Machine-learning estimates for real and hypothetical materials.

## NiMn on amorphous HfSiO4 with 7 O/nm² between them
ML-DFT-r2SCAN results
remark: a learned potential made the glass; this method failed a lab check
eWF: 5.36 eV